However they are worded, all statements below give machine-learned estimates of the named method's results, not calculations or measurements. Some random noise has been added.

Based on ML-HSE06, the complex binding energy (positive = bound) for neutral defects for a defect pair of a B dopant on a Ga site and a Bi dopant on a N site (B_Ga–Bi_N) in alpha-GaN is estimated at 1.5 eV.
For reference, the ML-r²SCAN segregation energy (minimum dopant energy over interface sites minus its energy within the semiconductor) for the HfMo2/SiGe(100) heterointerface hosting one Sc atom in an interstitial position (remark: an idealized interface) is about -2.8 eV.
Turning to interstitial S next to interstitial Ta in zinc-blende SiGe (F-43m, an ordered alloy), the ML-HSE06 E_bind for neutral defects (positive = bound) amounts to 0.8 eV.
What does ML-r²SCAN give for the interface segregation energy (lowest-energy interface site minus semiconductor bulk site) of the Fe_i defect placed at the Nb3Ir (relaxed from COD 4124664)-on-Si(111) interface (remark: an idealized interface)? -2.4 eV.
Within the ML-r²SCAN+rVV10 approximation, the work of separation (relaxed, with the impurity staying on whichever surface gives the lower energy) for Os(0001) on ReB2(11-20) with O at a dose of 1.1e15 cm^-2 where the two meet (remark: this method has passed no lab check, and failed one on pairs that react) takes the value about 2.12 J m-2.
What does ML-r²SCAN give for the bulk-to-interface transfer energy (dopant energy at the best interface site minus that in the semiconductor) of B at an interstitial site placed at the VSi2 (CrSi2 type)-on-Ge(110) interface (remark: an idealized interface)? -3.20 eV.
We report the ML-HSE06 Eb for neutral pair from neutral constituents (positive means attraction) for P on O's site next to Zr on Sn's site in rutile SnO2 (P42/mnm) as -0.44 eV.
The ML-r²SCAN number for the relaxed film-substrate work of separation of β-gallia-type Al2O3(100) covered first with 7.2 atoms/nm² of S and then with Sn(100) (remark: not checked against measurements) is 0.09 J m-2.
Here the full dissociation energy (cost of separating the cluster into a vacancy and individual dopants, all neutral) for a monovacancy with one As and three Zn substituted in its first shell in diamond-cubic germanium (Fd-3m, no. 227) is given by ML-HSE06 as 4.58 eV.
Method: ML-r²SCAN; property: work of separation after relaxation; structure: Na(110) bonded to Sn-ended Zr2SnC(0001) with F at a dose of 1.1e15 cm^-2 in between (remark: not checked against measurements); value: 1.74 J m-2.
In this work, the relaxed separation energy per unit area for Rh(111) bonded to MgF2(101) with 3.9e14 Al atoms per square centimetre in between (remark: not checked against measurements) at the ML-r²SCAN level is 0.3 J m-2.
In the case of a complex of interstitial Zn and a Ni-on-Si substitution in zincblende Si0.5Ge0.5 (an ordered alloy), the binding energy (positive if they attract) (between neutral defects) from ML-HSE06 is 2.04 eV.
The entry for an extra Ru atom between lattice sites bound to a vacancy whose nearest neighbours include three Al in Ge records the ML-HSE06 interstitial trapping energy (energy before capture minus energy after, neutral charge states throughout) as 3.1 eV.
Going by ML-HSE06, the binding energy (positive if they attract) (between neutral defects) for Co_{Si}–Se_{O} in sinoite (Si2N2O) should be about 1.7 eV.
Turning to the Rh(111)/TiN(001) interface with 12.3 atoms of O per square nanometre (remark: not checked against measurements), the ML-r²SCAN relaxed separation work amounts to about 0.9 J m-2.
The ML-r²SCAN+rVV10 functional places the relaxed separation energy per unit area for the Rh(111)/PtSi(011) interface after the addition of N impurities at 1.3e15 cm⁻² (remark: this method has passed no lab check, and failed one on pairs that react) at about 1.5 J m-2.
